Estimates for ideal, clean interfaces

[ML-predicted r2SCAN+rVV10] SiC(100) (F-43m) on a TiPtGe(110) substrate: W_sep = 4.39 J m⁻²
[ML-predicted r2SCAN+rVV10] Tm(10-10) on a Ti3AlC(100) substrate: W_sep = 2.62 J m⁻²
[ML-predicted r2SCAN+rVV10] CoAl(110) on a MgPd(100) substrate: W_sep = 3.4 J m⁻²
[ML-predicted r2SCAN+rVV10] YH2(111) on an Er(10-11) substrate: W_sep = 1.88 J m⁻²
[ML-predicted r2SCAN+rVV10] Al(001) on Pt-terminated PtCoO2(0001) (delafossite structure) (remark: this method has passed no lab check, and failed one on pairs that react): W_sep = 5.99 J m⁻²
[ML-predicted r2SCAN+rVV10] Pm-3m FeNi3(110) on P63/mmc Ti(10-10): W_sep = 5.33 J m⁻²
[ML-predicted r2SCAN+rVV10] YNi2(111) on a RuAl(111) substrate: W_sep = 4.19 J m⁻²
[ML-predicted r2SCAN+rVV10] Pm-3m BaNbO3(111) on I4/m CsAgO(101) (remark: this method failed a lab check: work of separation): W_sep = 0.9 J m⁻²
[ML-predicted r2SCAN+rVV10] HfSiO4(101) on a SnTe(110) substrate: W_sep = 0.88 J m⁻²
[ML-predicted r2SCAN+rVV10] InBi(001) on a Cu2ZnGeSe4(001) substrate (remark: this method failed a lab check: work of separation): W_sep = 0.38 J m⁻²
[ML-predicted r2SCAN+rVV10] P-62m Pt2Ge(10-10) on P63/mmc Be(10-10): W_sep = 4.13 J m⁻²
[ML-predicted r2SCAN+rVV10] CuAu(101) on Ti-terminated Ti3AlC2(0001) (312 MAX structure) (remark: this method has passed no lab check, and failed one on pairs that react): W_sep = 3.97 J m⁻²
[ML-predicted r2SCAN+rVV10] HgIn(01-12) on a BaSiF6(11-20) substrate (remark: this method failed a lab check: work of separation): W_sep = 0.26 J m⁻²
[ML-predicted r2SCAN+rVV10] TaP(001) on a TaSi2(10-10) substrate: W_sep = 4.69 J m⁻²
[ML-predicted r2SCAN+rVV10] ScB2(10-11) on a TmMg(110) substrate: W_sep = 2.75 J m⁻²
[ML-predicted r2SCAN+rVV10] Ca(111) on Ni2B(112) (CuAl2 structure) (remark: this method has passed no lab check, and failed one on pairs that react): W_sep = 3.09 J m⁻²
[ML-predicted r2SCAN+rVV10] MgPd(111) on an YMg(110) substrate: W_sep = 2.85 J m⁻²
[ML-predicted r2SCAN+rVV10] NiTiO3(0001) on a Bi2Te3(0001) substrate: W_sep = 0.55 J m⁻²
[ML-predicted r2SCAN+rVV10] Xe(111) on a SrGeTeO6(11-22) substrate: W_sep = 0.17 J m⁻²
[ML-predicted r2SCAN+rVV10] Ti3InN(100) on a Si(110) substrate (remark: this method failed a lab check: work of separation): W_sep = 2.81 J m⁻²
[ML-predicted r2SCAN+rVV10] YH2(111) on a ZnV2O6(201) substrate (remark: this method failed a lab check: work of separation): W_sep = 2.8 J m⁻²
[ML-predicted r2SCAN+rVV10] Fm-3m LaMg3(111) on Fm-3m KF(100) (remark: this method failed a lab check: work of separation): W_sep = 0.48 J m⁻²
[ML-predicted r2SCAN+rVV10] NiSi(001) on an AlInP2(100) [zincblende (110)] substrate (remark: this method failed a lab check: work of separation): W_sep = 1.72 J m⁻²
[ML-predicted r2SCAN+rVV10] Fm-3m Au(111) on Pm-3n Nb3Te(110): W_sep = 4.23 J m⁻²